# Neural-network predictions (not simulated directly)

Formula; Symmetry; System; Functional; Remark; Result
monoclinic SiSnGeSe4S2; #15; -; ML-r2SCAN; -; high-frequency relative permittivity 6.24
tetragonal HfTi4N5; #87; -; ML-PBEsol; -; formation energy per atom -1.92 eV per atom
rhombohedral Ti2Rh2In3; #166; -; ML-r2SCAN; -; predicted band-gap energy 0.00 eV
monoclinic NiB3; #12; -; ML-r2SCAN; -; predicted band-gap energy 0.00 eV
tetragonal CuGa2AsSe2; #119; missing Cu atom; ML-r²SCAN+rVV10 with HSE06 band edges; further charges may be stable; (−1/0) level relative to the valence band maximum 0.04 eV
Hf contact to Ga2AsSb(001); -; -; ML-r2SCAN; -; interface energy per unit area -0.60 J m⁻²
hexagonal Zr5GaBi3; #193; -; ML-r2SCAN; -; G 64 GPa
tetragonal KAu2Sb2(111) surface; #129; -; ML-r2SCAN; -; surface energy σ 0.39 J m⁻²
orthorhombic La6Cu2Al; #71; -; ML-r2SCAN; -; G 14.6 GPa
monoclinic Tl2Zr3Se6(001) surface; #12; -; ML-r2SCAN; -; WF 2.59 eV
(TiO2)0.589(SiO2)0.3(In2O3)0.111 glass; -; -; ML-r²SCAN+rVV10; a learned potential made the glass; material density 3.97 g/cm³
monoclinic Ba3Li3Sc3Te2SO6; #4; -; ML-r²SCAN and r²SCAN+rVV10; -; high-frequency relative permittivity 4.73
cubic ZrW2(111) contact on tetragonal PrOCl(001); -; -; ML-r²SCAN+rVV10 with HSE06 band edges; "this method failed a lab check; 4f levels left out"; n-type Schottky barrier height 1.51 eV
monoclinic Mg9CdSn2Te12; #4; -; ML-HSE06; -; predicted band-gap energy 1.78 eV
monolayer WS2 on Sb(0001); -; -; ML-r²SCAN+rVV10 with HSE06 band edges; this method failed a lab check; n-type Schottky barrier height 0.40 eV
tetragonal RuO2; #136; paired O-on-Ru and Ru-on-O antisites, charge: 0; ML-r2SCAN; -; swap energy ΔE_swap for two nearby atoms 8.06 eV